Estimated by a model fitted to DFT

| Crystal | Method | Remark | Work of separation [J/m²] |
|---|---|---|---|
| P63mc BeO(10-10) on F-43m LuNiSb(110) | ML-predicted r²SCAN+rVV10 | - | 0.93 |
| BaNbO3(110) on NaF(100) | ML-predicted r²SCAN+rVV10 | this method failed a lab check: work of separation | 0.56 |
| Cr3C2(100) on WC(10-10) | ML-predicted r²SCAN+rVV10 | - | 5.35 |
| CaGa4O7(100) on Na2PtO2(011) | ML-predicted r²SCAN+rVV10 | - | 1.28 |